Machine-learning estimates, not calculations

* 4H-SiC, S(Si)–Be(Si) center: ML-estimated HSE06 binding energy (positive if they attract) (between neutral defects) 4.93 eV
* zinc-blende InP (F-43m), As on In's site next to Y on In's site: surrogate HSE06 binding energy (positive if they attract) (As_In(+2) + Y_In(0) → As_In–Y_In(+2)) 0.11 eV
* CdTe, Zn(Cd)–Nb(Cd) center: ML-predicted HSE06 binding energy (positive if they attract) (Fermi level at the conduction band's bottom) 0.01 eV
* monoclinic HfO₂ (P2₁/c), Oᵢ–Lu(Hf) center: surrogate HSE06 binding energy (positive if they attract) (Lu_Hf(-1) + O_i(0) → Lu_Hf–O_i(-1)) 0.3 eV
* anatase TiO₂ (I4₁/amd), Se(O)–F(O) center: ML-HSE06 binding energy (positive if they attract) (F_O(+1) + Se_O(+6) → F_O–Se_O(+7)) -0.38 eV
* 2H-MoS₂ (P6₃/mmc), Y(Mo)–Si(Mo) center: surrogate HSE06 binding energy (positive if they attract) (Si_Mo(0) + Y_Mo(-1) → Si_Mo–Y_Mo(-1)) 0.64 eV
* alpha-Al2O3 (R-3c), Be on Al's site next to interstitial Be: ML-HSE06 binding energy (positive if they attract) (Be_Al(+1) + Be_i(+2) → Be_Al–Be_i(+3)) 0.05 eV
* zircon-type ZrSiO₄, La(Zr)–Hf(Zr) center: ML-predicted HSE06 binding energy (positive if they attract) (Hf_Zr(0) + La_Zr(+1) → Hf_Zr–La_Zr(+1)) 0.09 eV
* ZnO, Crᵢ–Fe(Zn) center: surrogate HSE06 binding energy (positive if they attract) (between neutral defects) 0.44 eV
* ZnTe, vanadium interstitial defect next to a lutetium-on-zinc substitution: estimated HSE06 binding energy (positive if they attract) (Lu_Zn(+1) + vanadium_i(+2) → Lu_Zn–vanadium_i(+3)) -0.44 eV
* baddeleyite (ZrO₂), Hf(Zr)–B(Zr) center: ML-HSE06 binding energy (positive if they attract) (B_Zr(+1) + Hf_Zr(0) → B_Zr–Hf_Zr(+1)) 0.01 eV
* wurtzite AlN (P63mc), Nb on Al's site next to Zr on Al's site: ML-predicted HSE06 binding energy (positive if they attract) (Nb_Al(+2) + Zr_Al(+1) → Nb_Al–Zr_Al(+3)) -0.96 eV
* HfSiO4 (I41/amd), Fe on Si's site next to Y on Si's site: ML-predicted HSE06 binding energy (positive if they attract) (between neutral defects) 0.76 eV
* Ge, Cuᵢ–B(Ge) center: surrogate HSE06 binding energy (positive if they attract) (between neutral defects) 1.13 eV
* monoclinic HfZrO₄ (Pc), Hᵢ–S(O) center, modeled as an ordered alloy: estimated HSE06 binding energy (positive if they attract) (between neutral defects) 0.27 eV
* sinoite (Si₂N₂O), Naᵢ–P(Si) center: ML-estimated HSE06 binding energy (positive if they attract) (P_Si(-1) + Na_i(+1) → P_Si–Na_i(0)) 1.79 eV
* cubic Y₂O₃, V(Y)–Zn(Y) center: ML-HSE06 binding energy (positive if they attract) (between neutral defects) 1.36 eV
* GaN, Cuᵢ–La(Ga) center: estimated HSE06 binding energy (positive if they attract) (between neutral defects) 0.33 eV
* Si, Crᵢ–Ag(Si) center: ML-estimated HSE06 binding energy (positive if they attract) (Fermi level at the conduction band's bottom) 1.63 eV
* GaAs, Hf(Ga)–Cu(Ga) center: estimated HSE06 binding energy (positive if they attract) (Fermi level at the valence band's top) 0.2 eV
* cubic In₂O₃, Y(In)–Hf(In) center: ML-estimated HSE06 binding energy (positive if they attract) (Hf_In(+1) + Y_In(0) → Hf_In–Y_In(+1)) 0.07 eV
* zinc-blende SiGe, Coᵢ–P(Ge) center, modeled as an ordered alloy: estimated HSE06 binding energy (positive if they attract) (P_Ge(+1) + Co_i(0) → P_Ge–Co_i(+1)) 0.08 eV
* rutile GeO₂ (P4₂/mnm), C(O)–Al(Ge) center: ML-estimated HSE06 binding energy (positive if they attract) (Fermi level at mid-gap) 0.82 eV
* romarchite (SnO), K(Sn)–Ge(Sn) center: surrogate HSE06 binding energy (positive if they attract) (Ge_Sn(0) + K_Sn(-1) → Ge_Sn–K_Sn(-1)) 0.15 eV
* β-Ga₂O₃, Ca(Ga)–Br(O) center: estimated HSE06 binding energy (positive if they attract) (Br_O(+1) + Ca_Ga(+1) → Br_O–Ca_Ga(+2)) 0.26 eV
* alpha-quartz SiO₂ (P3₂21), Sn(Si)–Sn(Si) center: ML-estimated HSE06 binding energy (positive if they attract) (Sn_Si(-1) + Sn_Si(0) → Sn_Si–Sn_Si(-1)) 0.13 eV
* hexagonal La₂O₃ (P3̄m1), Ca(La)–Be(La) center: estimated HSE06 binding energy (positive if they attract) (between neutral defects) 0.8 eV
* monoclinic InGaZnO₄ (P2/m), B(Ga)–As(Ga) center, modeled as an ordered alloy: surrogate HSE06 binding energy (positive if they attract) (As_Ga(+2) + B_Ga(0) → As_Ga–B_Ga(+2)) 0.24 eV